Machine-learning estimates, not calculations

Within ML-predicted r²SCAN, Ta migration by the interstitial mechanism in SiC [P63mc] (4H, charge +2) is found to have a migration barrier of 2.24 eV.